Estimates, from a fitted model

For each compound: ML-estimated formation enthalpy [eV/atom]; ML-estimated thermal expansion coefficient [10⁻⁶/K]; ML-estimated Debye temperature [K]; ML-estimated shear modulus [GPa]
Zn₄SrF₁₀ -2.97 14 345 26.9
YGe₃ -0.53 15 326 43.0
Al₀.₃B₀.₇N -1.33 3.8 1283 203
BiSeCl (bismuth selenochloride) -0.67 20 149 12.7
ErP2 -1.15 10 356 57
RbCuS₂ -0.71 26 202 10.6
CaPd₂I₆ -0.74 25 119 7.3
InCl₃ (indium(III) chloride) -1.40 30 166 7.8
V₅C₃ -0.57 7.9 722 151
Cs₂Li₅DyCo₂Cl₁₄ -1.97 27 222 11.0
LuSe₂ -1.62 13 221 36.9
SiAg₈Se₆ -0.23 18 151 12.5
Cs₂O₁₀W₃ (#15) -2.28 17 230 24.0
CrRh2O6 -1.22 7.4 452 64
Lu₅Mg₂₄ -0.04 19 300 22.6
Ca₃Al₃N₅ -1.39 8 644 74
CeGe2O6 -2.52 5.2 467 61
Fe₀.₁₅₃Co₀.₀₁₇ZrSe₂ -1.42 13 235 26.5
SnGa₃ -0.04 20 215 19.6
CaCo₂In -0.17 16 274 35.0
N7Cl6 (P-1) 0.20 41 154 3.65
Cs₁₀ReP₃O₁₆ -2.32 25 179 11.9
Sn0.8Mn0.2O2 -1.91 5.2 548 98
Te₀.₂₈Se₀.₇₂ -0.02 28 159 13.2